# A fitted model's guesses for possibly hypothetical materials

CaIn$_4$Ga$_2$ [P4/nbm, No. 125]
functional: ML-r2SCAN meta-GGA
plasma frequency: 4.71 eV

SrMg$_4$Al [Pmma, No. 51]
functional: ML-r2SCAN meta-GGA
plasma frequency: 3.56 eV

V$_3$Rh$_2$Mg$_3$ [Immm, No. 71]
functional: ML-r2SCAN meta-GGA
plasma frequency: 2.49 eV

In$_2$PaTe$_2$Cl [P$\bar{4}$3m, No. 215]
functional: ML-r²SCAN+rVV10, from the Fermi surface
mean plasma frequency: 1.18 eV